Estimates, from a fitted model

Columns: ML-estimated thermal conductivity k [W/(cm K)]; ML-estimated formation enthalpy [eV/atom]
BeSb<sub>3</sub> is 0.067 -0.04
orthorhombic DyErBaSe<sub>4</sub> [Pnma, #62] is 0.0115 -2.21
Ca3Nb3CoO12 is 0.0183 -2.95
NiAs3S6 is 0.0244 -0.25
LiYb<sub>0.13</sub>Tb<sub>0.87</sub>F<sub>4</sub> is 0.0357 -4.04
Mo<sub>3</sub>Nd<sub>2</sub>O<sub>12</sub> is 0.0210 -2.61
La2Hf2C3O13 is 0.0263 -2.87
ZnSnP0.16As1.84 is 0.0298 -0.25
Tb<sub>2</sub>SiO<sub>5</sub> is 0.0318 -3.71
FeSbSe<sub>2</sub>O is 0.0171 -0.65
BiZr<sub>2</sub>Hf is 0.106 -0.45
cubic Ba<sub>0.95</sub>Zn<sub>0.05</sub>KF<sub>3</sub> [Pm-3m, #221] is 0.0188 -3.64
ZnNa<sub>2</sub>S<sub>2</sub> is 0.0214 -1.19
CoPSe<sub>3</sub> is 0.052 -0.31
Dy<sub>2</sub>Rb<sub>2</sub>O<sub>5</sub> is 0.0231 -2.81
Ba<sub>0.999</sub>Ce<sub>0.001</sub>F<sub>2.001</sub> is 0.067 -4.20